Ni2Hf in Fd-3m by ML-r2SCAN → intrinsic resistivity at 300 K 41.0 μΩ·cm
Fe–Ni–Al metallic glass (69 at.% Fe, 23 at.% Ni and 8 at.% Al) by ML-r2SCAN (remark: a learned potential made the glass) → density 7.54 g/cc
Sn3ZnSr3Ge2 in P-62m by ML-r2SCAN → plasma frequency 3.84 eV
TiNi3 on diamond(110) by ML-r2SCAN → energy per unit interface area 3.84 J m⁻²